Values estimated by a neural network for possibly hypothetical materials (not calculations).

crystal & symmetry & system & functional & remark & result \\
\hline
PdLi2Rb3F9 & #164 & - & ML-r2SCAN meta-GGA & - & CBM effective mass 6.4 m_e \\
HgIrGd2 & #215 & - & ML-r2SCAN+rVV10 & - & modulus of rigidity 27.8 GPa \\
ZnCa5O6 & #12 & substitutional fluorine impurity at the oxygen site & ML-HSE06 hybrid DFT & further charges may be stable & charge-state transition level (0/−) referenced to the VBM 4.67 eV \\
YbHg (110) (Pm-3m)/zinc telluride (100) (F-43m) & - & - & ML-r2SCAN+rVV10 & this method failed a lab check & work of separation W_sep 1.28 J m⁻² \\
GaCdCuSe3 & #8 & substitutional fluorine impurity at the selenium site, in the growth limit that most favours this defect & ML-r2SCAN with HSE06 band edges & further charges may be stable & ΔH_f (E_F = E_VBM + E_g/2) 1.23 eV \\
Sr9Ba2Sb3P9 & #2 & - & ML-r2SCAN+rVV10 & - & hole effective mass 1.51 m_e \\
HgZnSe2 & Cm & - & ML-r2SCAN and r2SCAN+rVV10 & - & static k value 15.9 \\
BaSb2Se2S2 & #11 & - & ML-r2SCAN+rVV10 & - & hole effective mass 0.92 m_e \\